A fitted model's guesses

LaTa3O9 [C2/m], Pr on La's site, in the growth that favours it most / ML-r2SCAN with HSE06 band edges (remark: further charges may be stable) / defect formation energy E^f for a mid-gap Fermi level -0.1 eV
Gd<sub>2</sub>MgHfO<sub>6</sub> [P2<sub>1</sub>/c, monoclinic], lithium substituting for magnesium, defect formation energy minimized over growth conditions / ML-r2SCAN with HSE06 band edges (remark: further charges may be stable) / defect formation energy E^f for a mid-gap Fermi level -0.6 eV
AlSiCN [P3m1, trigonal], gallium interstitial defect / an ML model of the study of a defect (r2SCAN+rVV10, against HSE06's band edges) (remark: further charges may be stable) / formation energy of the defect with the Fermi level at mid-gap, under growth conditions that favour it 7.9 eV
Sr<sub>6</sub>SeS<sub>5</sub> [C2/m, monoclinic], chlorine substituting for sulfur, defect formation energy minimized over growth conditions / ML-r2SCAN+rVV10 with HSE06 band edges (remark: further charges may be stable) / defect formation energy E^f for a mid-gap Fermi level -1.3 eV
CdP2 [P43212], Si on P's site, in the growth that favours it most / ML-r2SCAN with HSE06 band edges (remark: further charges may be stable) / defect formation energy E^f for a mid-gap Fermi level 1.2 eV
Ag<sub>3</sub>Sn<sub>2</sub>Si<sub>3</sub>P<sub>6</sub> [I-43m, cubic], strontium substituting for silver / an ML model of the study of a defect (r2SCAN+rVV10, against HSE06's band edges) (remark: further charges may be stable) / formation energy of the defect with the Fermi level at mid-gap, under growth conditions that favour it 1.9 eV
Ca<sub>6</sub>MgO<sub>7</sub> [R-3m, rhombohedral], oxygen self-interstitial, defect formation energy minimized over growth conditions / ML-r2SCAN with HSE06 band edges (remark: further charges may be stable) / defect formation energy E^f for a mid-gap Fermi level 2.1 eV
AgZn<sub>3</sub>InS<sub>5</sub> [P1, triclinic], vacant sulfur site, defect formation energy minimized over growth conditions / ML-r2SCAN with HSE06 band edges (remark: further charges may be stable) / defect formation energy E^f for a mid-gap Fermi level 1.9 eV
SrCr<sub>2</sub>O<sub>4</sub> [P2<sub>1</sub>/c, monoclinic], lanthanum substituting for strontium, defect formation energy minimized over growth conditions / ML-r2SCAN with HSE06 band edges (remark: further charges may be stable) / defect formation energy E^f for a mid-gap Fermi level 0.1 eV
CaAlAsSe [R3m, rhombohedral], platinum substituting for selenium / an ML model of the study of a defect (r2SCAN, against HSE06's band edges, with one trapped carrier's self-interaction removed) (remark: further charges may be stable) / formation energy of the defect with the Fermi level at mid-gap, under growth conditions that favour it 2.0 eV
ZnAlPSe [R3m], In on Zn's site / an ML model of the study of a defect (r2SCAN, against HSE06's band edges, with one trapped carrier's self-interaction removed) (remark: further charges may be stable) / formation energy of the defect with the Fermi level at mid-gap, under growth conditions that favour it 0.4 eV
ordered Mg<sub>0.25</sub>Cd<sub>0.75</sub>S [I-42m, tetragonal], vanadium substituting for magnesium, defect formation energy minimized over growth conditions / ML-r2SCAN with HSE06 band edges (remark: further charges may be stable) / defect formation energy E^f for a mid-gap Fermi level 0.4 eV
cubic BaTaF7 [No. 205], K dopant on a Ba site, under the most favorable growth conditions for the defect / ML-r2SCAN with HSE06 band edges (remark: further charges may be stable) / defect formation energy E^f for a mid-gap Fermi level -0.6 eV
NiSi64 [R-3m], interstitial F / an ML model of the study of a defect (r2SCAN, against HSE06's band edges) (remark: further charges may be stable) / formation energy of the defect with the Fermi level at mid-gap, under growth conditions that favour it 2.0 eV
SrGaAlTe<sub>4</sub> [I222, orthorhombic], hydrogen interstitial defect / an ML model of the study of a defect (r2SCAN+rVV10, against HSE06's band edges) (remark: further charges may be stable) / formation energy of the defect with the Fermi level at mid-gap, under growth conditions that favour it 1.6 eV
Ca4Ta2O9 [P21/c], La on Ca's site, in the growth that favours it most / ML-r2SCAN with HSE06 band edges (remark: further charges may be stable) / defect formation energy E^f for a mid-gap Fermi level -1.5 eV
Mg2Si [Fm-3m], interstitial Zn / an ML model of the study of a defect (r2SCAN, against HSE06's band edges) (remark: further charges may be stable) / formation energy of the defect with the Fermi level at mid-gap, under growth conditions that favour it 1.4 eV
AcAl7N8 [Cm], Cr on Al's site / an ML model of the study of a defect (r2SCAN, against HSE06's band edges) (remark: further charges may be stable) / formation energy of the defect with the Fermi level at mid-gap, under growth conditions that favour it 1.1 eV
ordered Sn<sub>0.5</sub>Ge<sub>0.5</sub>O<sub>2</sub> [Cmmm, orthorhombic], antimony substituting for tin, defect formation energy minimized over growth conditions / ML-r2SCAN with HSE06 band edges (remark: further charges may be stable) / defect formation energy E^f for a mid-gap Fermi level -1.4 eV
WBSe<sub>3</sub> [R3m, rhombohedral], chlorine interstitial defect / an ML model of the study of a defect (r2SCAN+rVV10, against HSE06's band edges) (remark: further charges may be stable) / formation energy of the defect with the Fermi level at mid-gap, under growth conditions that favour it 4.2 eV
RbTl<sub>2</sub>VSe<sub>4</sub> [Pnma, orthorhombic], antisite thallium on the rubidium sublattice, defect formation energy minimized over growth conditions / ML-r2SCAN+rVV10 with HSE06 band edges (remark: further charges may be stable) / defect formation energy E^f for a mid-gap Fermi level 0.2 eV
tetragonal tungsten bronze K<sub>3</sub>Li<sub>2</sub>Nb<sub>5</sub>O<sub>15</sub> [P4bm, tetragonal], magnesium interstitial defect / an ML model of the study of a defect (r2SCAN, against HSE06's band edges) (remark: further charges may be stable) / formation energy of the defect with the Fermi level at mid-gap, under growth conditions that favour it -1.9 eV
CsMnAs [P4/nmm, tetragonal], tantalum substituting for arsenic, defect formation energy minimized over growth conditions / ML-r2SCAN+rVV10 with HSE06 band edges (remark: further charges may be stable) / defect formation energy E^f for a mid-gap Fermi level 3.3 eV
Mg<sub>3</sub>CdGa<sub>8</sub>O<sub>16</sub> [P1, triclinic], nitrogen interstitial defect / an ML model of the study of a defect (r2SCAN, against HSE06's band edges) (remark: further charges may be stable) / formation energy of the defect with the Fermi level at mid-gap, under growth conditions that favour it 5.7 eV